# Machine-learning estimates for real and hypothetical materials

We ran ML-r2SCAN and r2SCAN+rVV10 on CaSc2Se4 (calcium scandium selenide) (space group Fd-3m, #227) and found that its ε∞ is 6.22.
When Na3As (sodium arsenide) (space group P63/mmc, #194) is calculated with ML-DFT-HSE06, the ε∞ is 6.69.
We ran ML-DFT-HSE06 on Rb4PbF6 (rubidium lead fluoride) (space group R-3c, #167) and found that its ε∞ is 2.20.
When Li3TaO4 (lithium tantalum oxide) (space group C2/c, #15) is calculated with ML-DFT-HSE06, the ε∞ is 3.41.
When F1 Gd1 O1 (space group P4/nmm, #129) is calculated with ML-r2SCAN+rVV10 and HSE06, the ε∞ is 3.30.
When Al1 Cu2 Ge1 P1 S3 (space group Cm, #8) is calculated with ML-DFT-r2SCAN, the ion-clamped dielectric constant (r²SCAN) is 8.5.
When TaV(PO4)3 (space group R3c) is calculated with ML-r2SCAN+U and HSE06, the ε∞ is 3.31.
When Ba5Nb2CdO11 (space group P-1) is calculated with ML-r2SCANh, the ε∞ is 4.19.
We ran ML-DFT-HSE06 on MoO3 (space group Cmcm) and found that its ε∞ is 5.35.
When Cs3AlAs2 (space group Immm) is calculated with ML-DFT-r2SCAN, the ion-clamped dielectric constant (r²SCAN) is 5.57.
When Ra2TaN3 (radium tantalum nitride) (space group Cmc21, #36) is calculated with ML-DFT-r2SCAN, the ε∞ is 5.55.
When K4CaU3O12 (potassium calcium uranium oxide) (space group Im-3m, #229) is calculated with ML-DFT-HSE06, the ε∞ is 3.70.